Estimated by a model fitted to DFT

Ti8C5(01-12) (R-3m)/VN(100) (Fm-3m) stack; surrogate r2SCAN+rVV10; W_sep 2.28 J/m²
Fe2B(101) (I4/mcm)/Ba2ZnN2(101) (I4/mmm) stack; surrogate r2SCAN+rVV10 (remark: this method failed a lab check: work of separation); W_sep 0.38 J/m²
Bi2O3(10-1) (P2_1/c)/NaCl(100) (Fm-3m) stack; surrogate r2SCAN+rVV10; W_sep 0.27 J/m²
Hf3Ge2(111) (P4/mbm)/Co(0001) (P6_3/mmc) stack; surrogate r2SCAN+rVV10; W_sep 3.59 J/m²